# A fitted model's guesses (not calculations)

ML-HSE06 gives ZnAl₂SeO₃ (space group P1) an electronic polarisability of 10.9 Å³ per formula unit.
ML-r2SCAN predicts that ZrRhIrGa (space group I-4m2) has an elastic constant (C11) of 284 GPa.
ML-r2SCAN gives Rh₇PtSi₈ (space group P-1) an elastic constant (C33) of 331 GPa.
ML-GW (G₀W₀@r2SCAN) gives Ba₃Sr₅Ca₁₀Bi₁₂ (space group P-3m1) an estimated least direct gap of 1.27 eV.